Surrogate-model predictions for real and hypothetical materials.

BaCa2V18O48 (space group Pmna) was studied in ML-r2SCAN+U, where its energy of the lowest non-ferromagnetic order relative to the ferromagnetic state equals -1 meV per magnetic atom.